Estimates, from a fitted model

Table. ML-estimated bulk modulus [GPa].
YbCr4Pt8 is 206
Gd2Lu6Ti2W3O25 is 164
Al4SnC4 is 151
Al2ZnGe2O8 is 107
LaAl8Fe4 is 114
Dy2Ta3I21 is 11.7
SiBi6Br2O10 is 55
B5Te9 is 22.1
CoFeAsF is 110
BaCr2P9 is 62
Cs4TbBr7 is 13.2
Zr(Mo3Se4)2 is 69
H2Pb3O7 (P-1) is 95
CaSr2N2 is 64
Ho2Se3 is 60
Ti2ZnC0.9N0.1 is 141
BCuSe2 is 99
HfNbSbTi is 127
Cr2Ni (Fd-3m) is 204
RbHgCl3 is 26.1
B0.5C0.5N0.67 is 46.5
Cs3NaFeBr6 is 15.4
Zr2CO is 216
GaAs0.98N0.02 is 75